A fitted model's guesses for materials that may not exist (not simulated directly):

We ran ML-HSE06 on SrGeTeSe2 (P212121) and found that its ε∞ is 6.8. We ran an ML model of a learned potential on amorphous As84Ta16 oxynitride with 20% N and found that its volumetric mass density is 4.6 g cm⁻³. We ran ML-r²SCAN on hexagonal V₅Na₄ (P6₃/mmc) and found that its intraband plasma frequency is 2.7 eV. When K2(O2)Cl6 (P1) is calculated with ML-r²SCAN, the effective mass of a hole (m*h) is 5 mₑ. We ran ML-r2SCAN+U+rVV10 on the (102) tetragonal RuLiF₆ surface (P4₂/mcm) and found that its specific surface energy is 0.3 J/m^2. When Cs(110) [Im-3m]/CuInTe₂(110) [I-42d] is calculated with ML-r2SCAN+rVV10 (remark: this method failed a lab check), the W_sep is 0.8 J/m^2. When a dilute solid solution of scandium in fcc gold is calculated with ML-r²SCAN, the enthalpy of solution from the pure element is -2.5 eV. When PbTiO₃(100) [Pm-3m]/GdInO₃(11-20) [P6₃cm] is calculated with ML-r2SCAN+rVV10 (remark: this method failed a lab check), the W_sep is 1.9 J/m^2. We ran ML-r2SCAN with HSE06's shift on glassy tin indium oxide (Sn₀.₇₄In₀.₂₆O₁.₈₇) (remark: a learned potential made the glass; this method failed a lab check) and found that its estimated Tauc-plot optical bandgap is 2.1 eV. We ran an ML model of a learned potential on glassy Si–Sb–Te–S (2 at.% Si, 6 at.% Sb, 24 at.% Te and 68 at.% S) and found that its volumetric mass density is 3.5 g cm⁻³. When monoclinic ScSb₃Se₆ (P2₁/c) is calculated with ML-HSE06, the estimated bandgap is 1.4 eV. We ran ML-r²SCAN on Pd6Pt13Rh3 (I4/mmm) and found that its electrical resistivity at 300 K is 14 micro-ohm cm. We ran ML-r2SCAN+rVV10 on triclinic BiGa₃Te₆ (P-1) and found that its isotopically pure average lattice thermal conductivity at 300 K (r2SCAN, BTE) is 0.8 W/(m·K). When a Ni₂In₃ contact on Ge(100) is calculated with ML-r2SCAN with HSE06 band edges (remark: this method failed a lab check), the ΦBn is 0.6 eV. We ran ML-r²SCAN on VNi2Sc (P4/mmm) and found that its shear modulus μ is 50 GPa. We ran ML-r²SCAN on the (11-20) rhombohedral In₄HgAs₄Se surface (R3m) and found that its VBM depth below vacuum is 5.3 eV. When the (211) tetragonal Pt₂Re₃ surface (P4/mbm) is calculated with ML-PBEsol, the work function Φ is 5.1 eV. When orthorhombic La₃SbS₂ (Immm) is calculated with ML-r2SCAN+rVV10, the shear modulus μ is 40 GPa. When a dilute solid solution of tin in cubic Nb (niobium metal) (P4₁32) is calculated with ML-r²SCAN, the enthalpy of solution from the pure element is -1.0 eV. We ran ML-DD-RSH-CAM on Br replacing S in tetragonal GeS₂ (germanium(IV) sulfide) (I4₁/acd) (remark: further charges may be stable) and found that its trap level Et − Ev (+1/0) is 2.6 eV. We ran ML-r²SCAN on Ca8AgZn2 (C2/m) and found that its intraband plasma frequency is 2.7 eV. When RhSn2 on Ge(111) is calculated with ML-r²SCAN, the specific interface energy γi is 0.6 J/m^2. When the (11-21) hexagonal Co₃Li₂Na₃N₃ surface (P-62m) is calculated with ML-r²SCAN, the VBM depth below vacuum is 2.5 eV. We ran ML-r²SCAN on La dissolved in Co (hcp) at 650 K and found that its GB segregation free energy is -1.8 eV. When the (112) surface of WMnPd6 (P4/mmm) is calculated with ML-r²SCAN, the DFT-r2SCAN adsorption energy of atomic nitrogen is -0.9 eV. We ran an ML model of a dielectric-dependent hybrid with spin–orbit coupling on the BaHf₀.₇₅Ti₀.₂₅O₃/LaAl₀.₅Y₀.₅O₃ heterojunction grown on Ba₀.₅Pb₀.₅Hf₀.₂₅Sn₀.₇₅O₃(001) (remark: this method failed a lab check) and found that its valence band lineup (BaHf₀.₇₅Ti₀.₂₅O₃ measured from LaAl₀.₅Y₀.₅O₃) is -0.1 eV. When orthorhombic RaSiTeSe₂ (Pmc2₁) is calculated with ML-HSE06, the estimated bandgap is 2.1 eV. When monoclinic V₃LaBa₂O₁₁ (P2₁/c) is calculated with ML-HSE06, the estimated bandgap is 5.1 eV. When amorphous Ni82Sr14Mg4 oxide is calculated with an ML model of a learned potential, the volumetric mass density is 4.1 g cm⁻³. When a neutral Cr vacancy in Cr7Mn2Cu3 (Amm2) (Cr-rich) is calculated with ML-r²SCAN, the formation energy is 1.3 eV. We ran ML-r²SCAN on tetragonal YBaGe (I4/mmm) and found that its E_form is -0.7 eV/atom. When the (010) orthorhombic Ta₅CsO₁₃ surface (Fmmm) is calculated with ML-r²SCAN, the VBM depth below vacuum is 5.7 eV.